Estimates, from a fitted model

For each compound: ML-estimated room-temperature thermal conductivity [W/(m K)]; ML-estimated enthalpy of formation [eV/atom]; ML-estimated volume per atom [Å³/atom]; ML-estimated bulk modulus [GPa]
TbOs₄Sb₁₂ | 2.58, -0.23, 23.3, 110
Mg₁.₁Tm₀.₀₀₁Mo₀.₈₉₉O₄ | 2.70, -2.4, 13.67, 80
Ag₀.₂Li₀.₈In₅S₈ [Fd3̄m] | 2.09, -0.80, 22.5, 67
MgSb₂Si | 10.3, -0.15, 29.2, 51
Hf₃Cd₆Te₇Se₅ | 0.75, -0.8, 29.2, 32
Mg₂WI₄O₁₅ | 1.18, -1.2, 14.25, 36
AgCs0.46Tl1.54I3 | 0.182, -0.68, 37.0, 15
Mg₂Ge₀.₆₄Si₀.₃₆ | 3.87, -0.33, 21.5, 54
CuSbSeO | 1.16, -0.71, 16.89, 79
Tl₂HgSnSe₄ | 0.390, -0.37, 27.8, 25
BeAl₁.₉₈Cr₀.₀₂O₄ | 28.6, -3.4, 8.17, 240
Sr₃SnH₂O₆ | 2.15, -2.4, 13.16, 80
Ir0.7Rh0.3 | 141, 0.00, 14.00, 320
HgCu₂S₂ | 0.71, -0.25, 18.17, 66
Al₀.₀₂Ga₀.₉₈As | 20.8, -0.41, 22.7, 74
Na₃Be₃Al₂Sb₄As | 3.00, -0.30, 22.6, 40
CeS₃ | 2.04, -1.6, 22.1, 56
TiSbPt | 4.52, -0.75, 19.29, 140
KNaO | 2.67, -1.4, 17.13, 40
Zr₁.₀₆Cu₀.₀₆Ir₀.₉₈Sb₀.₉ | 6.6, -1.0, 20.2, 160
Al2Ag2SnS6 | 0.72, -0.8, 22.3, 39
Pr3Ga5O12 | 6.4, -2.9, 12.51, 160
Co₇NiP₄Os₂ | 3.78, -0.41, 11.36, 260
AgCl0.98Br0.02 | 0.78, -0.65, 21.6, 43
BaTi₂(As₂O₇)₂ | 2.39, -2.2, 13.74, 65
Er₆Si₇O₂₃ | 4.75, -3.6, 12.61, 150
AgYSO | 2.00, -2.2, 16.99, 90
silver metagermanate (Ag₂GeO₃) | 1.15, -1.0, 14.25, 79
Cu₀.₄₅Li₀.₀₄Ag₀.₄₆CoTe₂ | 8.2, -0.19, 21.7, 67
SnSe₀.₉₇S₀.₀₃ | 1.37, -0.45, 26.6, 33
Cs₂F₃K | 0.88, -2.9, 24.0, 28
Mn3Fe2O8 | 4.92, -1.9, 10.59, 160